an amorphous Ti0.8Ba0.2O1.1N0.47/GaN stack was studied in ML-r2SCAN with hybrid band edges (remark: a learned potential made the glass; this method failed a lab check), where its electron tunneling barrier equals 0.62 eV.

Within ML-r2SCAN with hybrid band edges, an amorphous Hf0.8Nd0.2O1.16N0.5/ML WS2 stack (remark: a learned potential made the glass; this method failed a lab check; 4f levels left out) is found to have an electron tunneling barrier of 2.10 eV.

amorphous Hf0.6Nb0.4O2.2 on InGaAs2 was studied in ML-r2SCAN with hybrid band edges (remark: a learned potential made the glass; this method failed a lab check), where its electron tunneling barrier equals 1.97 eV.

Within ML-r2SCAN with hybrid band edges, amorphous B0.8Si0.2O1.37N0.15 on GaAs (remark: a learned potential made the glass; this method failed a lab check) is found to have an electron tunneling barrier of 4.07 eV.

Within ML-r2SCAN with hybrid band edges, amorphous Sr0.6Sc0.4O1.2 on GaN (remark: a learned potential made the glass; this method failed a lab check) is found to have an electron tunneling barrier of 1.55 eV.

Within ML-r2SCAN with hybrid band edges, an amorphous B0.6Nb0.4O1.9/GaN stack (remark: a learned potential made the glass; this method failed a lab check) is found to have an electron tunneling barrier of 1.36 eV.

Within ML-r2SCAN with hybrid band edges, amorphous Ta0.9Ga0.1O2.4 on Si (remark: a learned potential made the glass; this method failed a lab check) is found to have an electron tunneling barrier of 0.64 eV.

an amorphous GaNdO3/GaSb stack was studied in ML-r2SCAN with hybrid band edges (remark: a learned potential made the glass; this method failed a lab check; 4f levels left out), where its electron tunneling barrier equals 1.50 eV.

an amorphous Ga0.5Si0.5O1.07N0.46/GaP stack was studied in ML-r2SCAN with hybrid band edges (remark: a learned potential made the glass; this method failed a lab check), where its electron tunneling barrier equals 0.94 eV.

an amorphous ZnO0.61N0.26/4H-SiC stack was studied in ML-r2SCAN with hybrid band edges (remark: a learned potential made the glass; this method failed a lab check), where its electron tunneling barrier equals -1.80 eV.

an amorphous Si0.7Zr0.3O2/ML MoS2 stack was studied in ML-r2SCAN with hybrid band edges (remark: a learned potential made the glass; this method failed a lab check), where its electron tunneling barrier equals 2.59 eV.

Within ML-r2SCAN with hybrid band edges, an amorphous Nb0.6Hf0.4O1.67N0.42/GaN stack (remark: a learned potential made the glass; this method failed a lab check) is found to have an electron tunneling barrier of 0.43 eV.

amorphous La0.8Sc0.2O1.09N0.27 on 4H-SiC was studied in ML-r2SCAN with hybrid band edges (remark: a learned potential made the glass; this method failed a lab check), where its electron tunneling barrier equals -0.09 eV.

Within ML-r2SCAN with hybrid band edges, an amorphous Zr0.6Si0.4O1.71N0.19/In2AsP stack (remark: a learned potential made the glass; this method failed a lab check) is found to have an electron tunneling barrier of 2.93 eV.

an amorphous Hf0.8P0.2O2.1/GaN stack was studied in ML-r2SCAN with hybrid band edges (remark: a learned potential made the glass; this method failed a lab check), where its electron tunneling barrier equals 2.48 eV.

Within ML-r2SCAN with hybrid band edges, amorphous Ta0.9Ca0.1O1.6 on GaN (remark: a learned potential made the glass; this method failed a lab check) is found to have an electron tunneling barrier of 1.26 eV.

an amorphous Ti0.6Sm0.4O1.8/InP stack was studied in ML-r2SCAN with hybrid band edges (remark: a learned potential made the glass; this method failed a lab check; 4f levels left out), where its electron tunneling barrier equals 1.74 eV.

Within ML-r2SCAN with hybrid band edges, an amorphous GaLaO3/GaN stack (remark: a learned potential made the glass; this method failed a lab check) is found to have an electron tunneling barrier of 1.33 eV.

Within ML-r2SCAN with hybrid band edges, amorphous SiTiO4 on InP (remark: a learned potential made the glass; this method failed a lab check) is found to have an electron tunneling barrier of 2.12 eV.

an amorphous InSbO4/GaN stack was studied in ML-r2SCAN with hybrid band edges (remark: a learned potential made the glass; this method failed a lab check), where its electron tunneling barrier equals -1.06 eV.

amorphous Hf0.7Al0.3O1.5 on 4H-SiC was studied in ML-r2SCAN with hybrid band edges (remark: a learned potential made the glass; this method failed a lab check), where its electron tunneling barrier equals 0.92 eV.

Within ML-r2SCAN with hybrid band edges, an amorphous Ti2Y2O7/Si stack (remark: a learned potential made the glass; this method failed a lab check) is found to have an electron tunneling barrier of 0.80 eV.

an amorphous Ge0.7Zr0.3O2/GaSb stack was studied in ML-r2SCAN with hybrid band edges (remark: a learned potential made the glass; this method failed a lab check), where its electron tunneling barrier equals 1.45 eV.

an amorphous Ge2Nb2O9/Si stack was studied in ML-r2SCAN with hybrid band edges (remark: a learned potential made the glass; this method failed a lab check), where its electron tunneling barrier equals 0.65 eV.